| Compound | Symmetry | System | Functional | Remark | Result |
|---|---|---|---|---|---|
| amorphous Hf44La36Zr15Y5 oxide | - | - | ML-r²SCAN+rVV10 | a learned potential made the glass | density 7.40 g/cm³ |
| trigonal Ta6TiIn2Se2S10 | P-3m1 | - | ML-r²SCAN+rVV10 | - | formation energy -1.14 eV/atom |
| tetragonal CaThTe2 | P4/mmm | single Ca ↔ Th site swap, charge: 0 | ML-r²SCAN+rVV10 | - | energy to exchange two nearby atoms -0.03 eV |
| cubic Ir(100) on top of cubic PbSe(100) | - | - | ML-r²SCAN+rVV10 | this method failed a lab check | work of separation 2.30 J/m² |
| a-Si19.9Mg12.5P4.4O63.2 | - | - | ML-r²SCAN | a learned potential made the glass | static dielectric constant 5.65 |
| AgMg2InS4 | I-42m | Li on Mg's site | ML-r²SCAN with HSE06 band edges | further charges may be stable | transition level above valence band (0/-1) 0.70 eV |
| amorphous As26Sb9Si16Se40Te9 | - | - | ML-r²SCAN+D3 | a learned potential made the glass | formation energy -0.14 eV/atom |
| orthorhombic MgPd5(010) slab | Cmmm | - | ML-r²SCAN | - | work function 4.96 eV |